{"formula": "ErHgAl", "sg": "P63mc", "xc": "ML-r²SCAN", "states at Fermi level [per eV per atom]": 0.157}
{"formula": "Mn3Sn2Ta(PO4)6", "sg": "R3", "xc": "ML-r2SCAN+U shifted to the HSE06 gap", "birefringence at 589 nm": 0.046}